{"formula": "a-SiCaPZrOx (Si:Ca:P:Zr = 64:15:12:9)", "xc": "ML-r2SCAN+rVV10", "remark": "a learned potential made the glass", "Young's modulus [GPa]": 64}
{"formula": "Ca8Zn2P", "sg": "C2/m", "xc": "ML-r²SCAN", "phonon-limited resistivity at 300 K [μΩ cm]": 55}
{"formula": "Bi2GaPO7", "sg": "Imma", "xc": "ML-r²SCAN", "electronic permittivity": 5.11}
{"formula": "Co4AlB6", "sg": "Cmmm", "case": "(201) surface", "xc": "ML-r²SCAN", "work function [eV]": 4.98}
{"formula": "CdSnAsP", "sg": "I2_12_12_1", "case": "v_{P}", "xc": "ML-HSE", "remark": "further charges may be stable", "transition level above valence band (+1/0) [eV]": 0.48}
{"formula": "MgBa3O4", "sg": "P6_3mc", "case": "temperature: 300", "xc": "ML-r²SCAN", "mean lattice thermal conductivity with one isotope of each element at 300 K by the Boltzmann equation in r2SCAN [W/(m K)]": 1.96}
{"formula": "Sc5ZrLi4", "sg": "R-3m", "xc": "ML-HSE", "estimated band gap [eV]": 0.00}
{"formula": "Mg15Nb6Al3AgMo3(117) slab", "sg": "P4/mmm", "xc": "an ML model of the study of adsorption in HSE06 (starting from r2SCAN's structures)", "adsorption energy of CO by HSE06 [eV]": -2.14}
{"formula": "gallium sesquioxide (Ga2O3)", "sg": "C2/m", "case": "Mg_{Ga}", "xc": "ML-HSE", "remark": "further charges may be stable", "transition level above valence band (0/-1) [eV]": 0.79}
{"formula": "RbK2AgBr4", "sg": "Cmcm", "xc": "ML-r2SCAN+rVV10", "hole mass [m_e]": 3.6}
{"formula": "amorphous S85Sr15 oxynitride with 22% N", "xc": "ML-r²SCAN", "remark": "a learned potential made the glass", "formation energy [eV/atom]": -1.86}
{"formula": "Cu3Au(111) coating on litharge-structured SnO(001)", "xc": "ML-r2SCAN+rVV10 with HSE06 band edges", "electron barrier [eV]": -0.33}
{"formula": "tantalum oxide phosphate (TaO(PO4))", "sg": "Imm2", "xc": "ML-r²SCAN", "remark": "without LO-TO splitting", "highest zone-center phonon frequency [cm-1]": 1167}
{"formula": "Be7HgPo4Te4", "sg": "C2", "xc": "ML-HSE", "estimated band gap [eV]": 2.22}
{"formula": "Zn2AlSbSe2", "sg": "Imm2", "case": "at 300 K", "xc": "ML-r2SCAN+rVV10", "isotopically pure lattice thermal conductivity [W/(m K)]": 10.4}
{"formula": "NaSbO3/LaSc0.5Ga0.5O3 interface, coherently strained to (001)-oriented YScO3", "xc": "an ML model of a dielectric-dependent hybrid+SOC", "remark": "this method failed a lab check", "hole barrier from the first layer into the second [eV]": -0.70}